Estimated by a model fitted to DFT

## wurtzite GaN (space group P63mc), Ge on Ga's site next to Zn on Ga's site
ML-estimated DFT-HSE06 results
E<sub>bind</sub> (neutral pair from neutral constituents, positive means attraction): 3.38 eV

## silicon (Si), Ga<sub>Si</sub>–B<sub>Si</sub> center
ML-predicted DFT-HSE06 results
E<sub>bind</sub> ((B<sub>Si</sub>-Ga<sub>Si</sub>)′ from B<sub>Si</sub>′ + Ga<sub>Si</sub>′ + h⁺, positive means attraction): -0.02 eV

## bixbyite In2O3 (space group Ia-3), Ca on In's site next to N on O's site
ML-predicted DFT-HSE06 results
E<sub>bind</sub> ((Ca<sub>In</sub>-N<sub>O</sub>)<sup>•••</sup> from Ca<sub>In</sub>′ + N<sub>O</sub><sup>••••</sup>, positive means attraction): 1.99 eV

## zinc-blende SiGe (space group F-43m), C on Ge's site next to Cd on Ge's site, an ordered alloy
ML-DFT-HSE06 results
E<sub>bind</sub> (neutral pair from neutral constituents, positive means attraction): 0.47 eV

## alpha-quartz SiO2 (space group P3221), As on Si's site next to Sr on Si's site
estimated DFT-HSE06 results
E<sub>bind</sub> (Fermi level at the conduction band minimum, positive means attraction): -1.02 eV

## indium phosphide (InP), Y<sub>In</sub>–B<sub>In</sub> center
ML-DFT-HSE06 results
E<sub>bind</sub> (Fermi level at the conduction band minimum, positive means attraction): 0.12 eV

## hexagonal boron nitride, Mg<sub>B</sub>–Cl<sub>N</sub> center
ML-estimated DFT-HSE06 results
E<sub>bind</sub> ((Cl<sub>N</sub>-Mg<sub>B</sub>)<sup>••</sup> from Cl<sub>N</sub><sup>••</sup> + Mg<sub>B</sub><sup>×</sup>, positive means attraction): 2.08 eV

## aluminum nitride (AlN), Mn<sub>Al</sub>–Fe<sub>Al</sub> center
ML-predicted DFT-HSE06 results
E<sub>bind</sub> (Fermi level at the conduction band minimum, positive means attraction): -0.37 eV

## β-silicon nitride (space group P6<sub>3</sub>/m, No. 176), Be<sub>i</sub>–O<sub>N</sub> center
ML-predicted DFT-HSE06 results
E<sub>bind</sub> (Fermi level at the conduction band minimum, positive means attraction): 1.05 eV

## diamond (carbon), Li<sub>i</sub>–N<sub>C</sub> center
surrogate DFT-HSE06 results
E<sub>bind</sub> ((N<sub>C</sub>-Li<sub>i</sub>)<sup>••</sup> from N<sub>C</sub><sup>•</sup> + Li<sub>i</sub><sup>•</sup>, positive means attraction): -0.99 eV

## 2H-molybdenum disulphide (space group P6<sub>3</sub>/mmc, No. 194), Se<sub>S</sub>–Al<sub>Mo</sub> center
estimated DFT-HSE06 results
E<sub>bind</sub> ((Al<sub>Mo</sub>-Se<sub>S</sub>)′′ from Al<sub>Mo</sub>′′ + Se<sub>S</sub><sup>×</sup>, positive means attraction): 0.03 eV

## 3C-silicon carbide (space group F-43m, No. 216), W<sub>C</sub>–S<sub>C</sub> center
estimated DFT-HSE06 results
E<sub>bind</sub> (Fermi level at the conduction band minimum, positive means attraction): -0.06 eV